compound & symmetry & method & interband ε2 (0.75 eV) \\
\hline
V4ZnC2 & Cmcm & ML-r²SCAN & 51 \\
orthorhombic LaBi$_{2}$ & Cmcm & ML-r2SCAN+rVV10 & 32.3 \\
tetragonal Ca$_{2}$NiFe$_{3}$Pd$_{4}$ & P$\bar{4}$m2 & ML-r²SCAN & 45.3 \\
triclinic MnGa$_{2}$Al & P$\bar{1}$ & ML-r²SCAN & 43.7 \\
rhombohedral Ba$_{3}$Sn$_{2}$Pb$_{4}$Au$_{3}$ & R3m & ML-r²SCAN & 33.9 \\
orthorhombic PdAg$_{8}$Y$_{2}$ & Immm & ML-r²SCAN & 53 \\
hexagonal HfZr$_{6}$Ga$_{3}$Co & P6$_{3}$/mcm & ML-r²SCAN & 45.5 \\
monoclinic MnMg$_{2}$Ga$_{4}$ & C2/c & ML-r²SCAN & 59 \\
orthorhombic Al$_{3}$Au$_{4}$Zn$_{4}$ & Immm & ML-r²SCAN & 68 \\
ZnAlSb2 & I-42d & ML-r2SCAN+rVV10 & 15.3 \\
orthorhombic SrBa$_{2}$Au$_{2}$ & Cmc2$_{1}$ & ML-r²SCAN & 39.1 \\
orthorhombic Fe$_{2}$NiS$_{5}$ & Cmcm & ML-r2SCAN+rVV10 & 19.2 \\
monoclinic Ba$_{2}$AuBi$_{2}$ & C2/m & ML-r2SCAN+rVV10 & 7.9 \\
rhombohedral Y$_{2}$AgZn$_{16}$ & R3m & ML-r²SCAN & 66 \\
tetragonal LaPd$_{2}$InSi & P4/nmm & ML-r²SCAN & 40.2 \\
orthorhombic Ta$_{3}$SnAs$_{2}$ & Immm & ML-r²SCAN & 37.0 \\
tetragonal In$_{7}$Co & I4/mmm & ML-r²SCAN & 80 \\
Sc2SCuZn6 & Cm & ML-r²SCAN & 52 \\
tetragonal Ba$_{3}$Lu$_{16}$In$_{21}$Co$_{2}$Au$_{18}$ & I4/mmm & ML-r²SCAN & 44.6 \\
hexagonal Ca$_{2}$Cu$_{2}$SbAs & P$\bar{6}$m2 & ML-r2SCAN+rVV10 & 0.316 \\
cubic CuInSe & F$\bar{4}$3m & ML-r²SCAN & 12.9 \\
Mg3Sc9Ga8 & Immm & ML-r²SCAN & 39.2 \\
tetragonal Ca$_{3}$Mg$_{2}$InRh$_{3}$ & I4/mmm & ML-r²SCAN & 38.7 \\
cubic Y$_{3}$Pt & Pm$\bar{3}$m & ML-r²SCAN & 36.6 \\
Ca3NiCu3 & C2/m & ML-r²SCAN & 45.3 \\
PdInSn2 & P2/m & ML-r2SCAN+rVV10 & 74 \\
orthorhombic Y$_{5}$NiPd$_{2}$ & Pbam & ML-r²SCAN & 45.8 \\
hexagonal La$_{6}$Co$_{3}$Te & P6/mmm & ML-r²SCAN & 42.6 \\
Lu2MnCo2 & Immm & ML-r²SCAN & 38.7 \\
Nb3AlSiPd10 & C2/m & ML-r²SCAN & 47.2 \\
monoclinic Ba$_{4}$Mn$_{8}$Zn$_{8}$Ge$_{7}$Au$_{2}$ & C2/m & ML-r²SCAN & 25.9 \\
rhombohedral Sc$_{2}$MgAl$_{3}$ & R$\bar{3}$m & ML-r²SCAN & 34.5 \\